Machine-learning estimates for materials that may not exist (not simulated directly).

* Y5AgSe8 (yttrium silver selenide) in F-43m, #216, 300 K: ML-r2SCAN+rVV10 κ_L (isotopically pure) 1.66 W m⁻¹ K⁻¹
* Zn2Fe(PO4)2 in P-1, #2, 300 K: ML-r2SCAN+U κ_L (isotopically pure) 3.07 W m⁻¹ K⁻¹